Surrogate-model predictions for known or invented materials:

LiBeP in P4/nmm, at T = 300 K
functional: ML-r²SCAN
median lifetime (heat carriers): 3.06 ps

K2CaCu6O2(AsO4)4 in C2, at 300 K
functional: ML-r²SCAN
median lifetime (heat carriers): 4.3 ps

Nd<sub>14</sub>O<sub>20</sub>Se in P-3, at T = 300 K
functional: ML-r2SCAN+U
median lifetime (heat carriers): 13.8 ps

Ba<sub>3</sub>Ca<sub>2</sub>Sn<sub>2</sub>N<sub>6</sub> in C2/c, at T = 300 K
functional: ML-r²SCAN
median lifetime (heat carriers): 5.9 ps

Mg<sub>2</sub>FeAlO<sub>5</sub> in Ima2, at T = 300 K
functional: ML-r2SCAN+U
median lifetime (heat carriers): 11.5 ps

Li10Mg2Cd3Ge5Te5S15 in P21, at 300 K
functional: ML-r²SCAN
median lifetime (heat carriers): 37.8 ps

Ba3Te2As in P-62m, at 300 K
functional: ML-r2SCAN+rVV10
median lifetime (heat carriers): 12.0 ps

CsSnPS<sub>4</sub> in P2<sub>1</sub>/c, at T = 300 K
functional: ML-r²SCAN
median lifetime (heat carriers): 4.7 ps

ZnMnMoO6 in P1, at 300 K
functional: ML-r2SCAN+U
median lifetime (heat carriers): 6.9 ps

Al6Ga5Bi3O21 in P-42m, at 300 K
functional: ML-r²SCAN
median lifetime (heat carriers): 21.9 ps

K<sub>9</sub>Be<sub>5</sub>Zn<sub>7</sub>As<sub>11</sub> in I4<sub>1</sub>/a, at T = 300 K
functional: ML-r2SCAN+rVV10
median lifetime (heat carriers): 8.7 ps

Ga2Se5 in I4/m, at 300 K
functional: ML-r2SCAN+rVV10
median lifetime (heat carriers): 22.3 ps

lithium calcium orthosilicate in I-42m, at T = 300 K
functional: ML-r²SCAN
median lifetime (heat carriers): 3.61 ps

Sr<sub>3</sub>S<sub>2</sub>P<sub>4</sub> in C2/c, at T = 300 K
functional: ML-r2SCAN+rVV10
median lifetime (heat carriers): 10.5 ps

FrCsNiTe2 in P6322, at 300 K
functional: ML-r2SCAN+rVV10
median lifetime (heat carriers): 5.9 ps

CaZnFe2P4O14 in P2/c, at 300 K
functional: ML-r2SCAN+U
median lifetime (heat carriers): 3.81 ps

Cs2TcO3F3 in R3m, at 300 K
functional: ML-r2SCAN+rVV10
median lifetime (heat carriers): 4.7 ps

BaRa2Mg4Zn2O9 in Immm, at 300 K
functional: ML-r²SCAN
median lifetime (heat carriers): 8.5 ps

samarium oxide bromide in R-3m, at T = 300 K
functional: ML-r²SCAN
median lifetime (heat carriers): 18.2 ps

Na<sub>2</sub>Co<sub>3</sub>V<sub>2</sub>O<sub>8</sub>(OH)<sub>2</sub> in C2/m, at T = 300 K
functional: ML-r2SCAN+U
median lifetime (heat carriers): 6.4 ps

CdTeF<sub>6</sub> in R-3, at T = 300 K
functional: ML-r²SCAN
median lifetime (heat carriers): 2.06 ps

SrAg<sub>2</sub>O<sub>4</sub> in I4<sub>1</sub>/a, at T = 300 K
functional: ML-r²SCAN
median lifetime (heat carriers): 27.8 ps

KTi6Zn4FeSe2O22 in No. 15, at 300 K
functional: ML-r²SCAN
median lifetime (heat carriers): 7.4 ps

BaAgScSe<sub>3</sub> in Cmcm, at T = 300 K
functional: ML-r2SCAN+rVV10
median lifetime (heat carriers): 8.2 ps